Estimated by a model fitted to DFT

At the surrogate r2SCAN+rVV10 level, a RuAl (110)/Ga2O3 (11−20) (corundum structure) stack (remark: this method failed a lab check: a work of adhesion's change between two substrates) shows a work of separation of 2.46 J/m².
At the surrogate r2SCAN+rVV10 level, RuS2 (100) on top of GaP (100) shows a work of separation of 1.51 J/m².
At the surrogate r2SCAN+rVV10 level, TaSi2 (0001) on top of Ni (111) shows a work of separation of 4.71 J/m².
At the surrogate r2SCAN+rVV10 level, P6/mmm AlB2(0001) on P63/mmc Sc2O2S(0001) (remark: this method failed a lab check: work of separation) shows a work of separation of 0.72 J/m².
At the surrogate r2SCAN+rVV10 level, NbB2 (10-11) on top of tetragonal HfO2 (100) (remark: this method failed a lab check: work of separation) shows a work of separation of 1.57 J/m².
According to surrogate r2SCAN+rVV10, Na2Se (111) on top of wurtzite CuI (10-10) has a work of separation of 0.37 J/m².
According to surrogate r2SCAN+rVV10, NaRhO2 (0001) on top of tetragonal BaTiO3 (110) has a work of separation of 0.86 J/m².
According to surrogate r2SCAN+rVV10, Cr3C2 (001) on top of RbO (011) (remark: this method failed a lab check: work of separation) has a work of separation of 0.58 J/m².